Approximate values: calculated results with some random noise added.

Property: hole barrier height; system: YB₄ (100) on HfGeTe₄ (010) (remark: this method failed a lab check: a barrier's change between two metals on one substrate); approximate r2SCAN+rVV10 with HSE06 band edges value: about 0.48 eV.
Approximate HSE06 charge-state transition level (+/2+) referenced to the VBM for Mg on Al's site next to a vacancy of Al in theta-Al2O3 (C2/m) (remark: Mg_Al–v_Al(+2) can rearrange into a lower defect; the host may rearrange around Mg_Al–v_Al(+2); the host may rearrange around Mg_Al–v_Al(+1); Mg_Al–v_Al can rearrange into a lower defect): about -0.05 eV.
The E_bind (positive if bound) for Fermi energy at the conduction band edge that approximate HSE06 assigns to the Al_Si–As_Si pair in 4H-silicon carbide is about 0.36 eV.
Approximate HSE06 predicts the migration energy along [0 0 1] for Zr migration by the vacancy mechanism in TiO2 (P42/mnm, rutile, on Ti's site, paired with a vacancy of Ti, charge -4) to be about 2.24 eV.
Based on approximate HSE06, the E_seg (from bulk Si) for indium substituted for germanium or silicon at the interface of Ge grown on Si(001) (incorporated dose: 1.69x10^14 at/cm2) is estimated at about -0.5 eV.
Based on approximate r2SCAN, the segregation energy from bulk In₀.₅Ga₀.₅As for Sb substituting for As or P at the In₀.₅Ga₀.₅As/InP(001) interface (incorporated dose: 0.72x10^14 at/cm2) is estimated at about 0.00 eV.
We report the approximate r2SCAN+rVV10 with HSE06 band edges valence-band edge of ZrSe₂ above that of PdS₂ for 1L-PdS₂/1L-ZrSe₂ (remark: this method failed a lab check: barrier for holes) as about 0.21 eV.
Approximate r2SCAN diffusion activation energy Q for diffusion of Au-site Re via Au vacancies in gold: about 1.60 eV.
For the Si₀.₅Ge₀.₅/amorphous Ti₀.₅₀(Si,Ge)0.50 interface (sample 14) with Ga in place of Si at site 1 of layer 4 (neighboring atoms: 2 Ge and 2 Si), the approximate r2SCAN (VASP, unrelaxed) segregation energy E_seg from the bulk is about -0.3 eV.
Based on approximate r2SCAN+rVV10, the ideal work of separation (W_sep) for RuSi (100) grown on CdO (100) is estimated at about 1.8 J/m².
[approximate HSE06 + spin-orbit coupling] The ΦBn shift for Sn for Si in the film (site 10, with 4 Ti and 3 Si as neighbours) at a contact of amorphous Ti0.50Si0.50 on Si, wide sample 10 is 0.2 eV.
